Estimates, from a fitted model

Columns: ML-estimated enthalpy of formation [eV/at.]; ML-estimated atomic volume Ω [Å³/atom]
Np1 S2 (space group Fm3̄m, #225) | -1.84 20.8
Ag3 Se6 Th1 | -0.69 24.2
PuAs2O7 | -2.07 14.72
Po1 U1 | -0.67 30.7
ThSi2O6 (space group C2/m) | -3.50 13.28
Ge3 O11 Pb1 U2 | -2.51 13.85
O5 S1 U1 | -2.40 14.90
Si4 U13 | -0.25 19.90